At the ML-r2SCAN meta-GGA level, Na5Ca2LaN2 [#12] shows a formation energy of -0.47 eV/atom. According to ML-r2SCAN meta-GGA, Sr2YZn3In9Ag3 [#119] has a formation energy of -0.31 eV/atom.